Machine-learning estimates, not calculations

cubic CoGa(110) on cubic rubidium bromide (100)
functional: ML-predicted r2SCAN+rVV10
remark: this method failed a lab check: work of separation
work of separation: 0.31 J/m²

trigonal silver subfluoride (01-11) on hexagonal sodium peroxide (10-10)
functional: ML-predicted r2SCAN+rVV10
remark: this method failed a lab check: work of separation
work of separation: 1.44 J/m²